None of the values below was calculated or measured; each is a machine-learned estimate of what the named method would yield. Some random noise has been added.

Modelling Ni on Si's site next to interstitial H in diamond cubic Si (Fd-3m) with surrogate HSE, one finds that the binding energy of the complex for neutral pair from neutral constituents (positive means attraction) is 2.0 eV.
Within the surrogate HSE approximation, the interstitial trapping energy (energy before capture minus energy after, neutral charge states throughout) for an interstitial oxygen atom bound to a single As2V defect in diamond cubic Si (Fd-3m) takes the value about 2.3 eV.
According to surrogate HSE, the trapping energy (energy released when the neutral cluster binds one more neutral interstitial) for the complex formed when one sodium atom in an interstitial position joins a vacant site bordered by one Sn in substitutional positions in α-Ge equals about 1.2 eV.
For a system consisting of interstitial palladium trapped by the C3V cluster in diamond cubic Si (Fd$\bar{3}$m), the surrogate HSE neutral-interstitial binding energy is 2.6 eV.
With the surrogate HSE functional, the cumulative binding energy for a vacancy decorated with one S and two Sb on adjacent substitutional sites in diamond cubic Si (Fd-3m) (remark: all defects neutral) works out to about 5.8 eV.
Question: For H on Ge's site next to Sr on Ge's site in zinc-blende SiGe (F-43m, an ordered alloy), what is the pair binding energy for neutral pair from neutral constituents (energy cost of separating the pair) in surrogate HSE? Answer: 2.4 eV.
Using surrogate HSE, we find that the binding energy of the complex (isolated defects minus complex) for neutral pair from neutral constituents for Ag on Si's site next to interstitial N in diamond cubic Si (Fd-3m) is about 1.32 eV.
With surrogate HSE, the incremental binding energy (separate cluster and interstitial minus the combined complex, all neutral) for hafnium at an interstitial site added to a vacant site bordered by two Al in substitutional positions in diamond cubic Si (Fd-3m) is about 2.5 eV.
The predicted E_bind (neutral pair from neutral constituents, energy cost of separating the pair) for a Fe–N defect pair (Fe_i–N_Ge) in zinc blende SiGe (modeled as an ordered alloy), using surrogate HSE, is about 2.38 eV.
This section concerns the Hf(Si)–Ge(Si) complex in Si, whose binding energy (positive if they attract) (between neutral defects) in surrogate HSE is about 0.12 eV.
If surrogate HSE is used for Ba on Ge's site next to interstitial Cl in diamond-cubic Ge (Fd-3m), the resulting binding energy (neutral pair from neutral constituents, energy cost of separating the pair) is about 1.8 eV.
For a single sulfur interstitial attached to the vacancy-centred As4V cluster in diamond cubic Si (Fd-3m), we find the surrogate HSE interstitial trapping energy (energy before capture minus energy after, neutral charge states throughout) to be 1.0 eV.
The surrogate HSE result for the cluster binding energy (isolated neutral vacancy and dopants minus the neutral cluster) of the Ga2Be2V complex in diamond-cubic Ge (Fd-3m) is 2.51 eV.
Our surrogate HSE estimate of the binding energy (positive if they attract) (between neutral defects) for interstitial F next to interstitial vanadium in diamond cubic Si (Fd-3m) is 0.64 eV.
Within the surrogate HSE approximation, the binding energy of the complex (positive means attraction) for neutral pair from neutral constituents for Cu on Ge's site next to Pd on Ge's site in zinc-blende SiGe (F-43m, an ordered alloy) takes the value 0.3 eV.
The binding energy (positive if they attract) (between neutral defects) for Na on Ge's site next to Pd on Ge's site in diamond-cubic Ge (Fd-3m), according to surrogate HSE, is 1.85 eV.
Method: surrogate HSE; property: vacancy-dopant cluster binding energy (amount by which the neutral cluster lies below all its isolated neutral parts); structure: a complex of one vacancy and one Se and one Si on adjoining lattice sites in diamond-cubic Ge (Fd-3m); value: 2.44 eV.
